Surrogate-model predictions

formula & functional & remark & interfacial work of separation [J/m2] \\
\hline
Fm-3m NaH(100) on P63/mmc YCuO2(10-10) & ML-estimated r2SCAN+rVV10 & - & 0.67 \\
Na (100) on a ScS (100) substrate & ML-estimated r2SCAN+rVV10 & - & 0.4 \\
Ca(111) on TaN(110) (rock salt structure) & ML-estimated r2SCAN+rVV10 & this method has passed no lab check, and failed one on pairs that react & 3.06 \\
Pm-3m YbPd(111) on P63/mmc Na3Sb(0001) & ML-estimated r2SCAN+rVV10 & this method failed a lab check: work of separation & 1.4 \\
TaS2 (0001) on a LaCu2 (10-11) substrate & ML-estimated r2SCAN+rVV10 & - & 2.13 \\
YB4 (100) on a Co2FeAl (111) substrate & ML-estimated r2SCAN+rVV10 & - & 3.82 \\
Be (10-11) on an InP (110) substrate & ML-estimated r2SCAN+rVV10 & this method failed a lab check: work of separation & 1.68 \\
V3B4 (001) on a NiSi2 (110) substrate & ML-estimated r2SCAN+rVV10 & - & 3.87 \\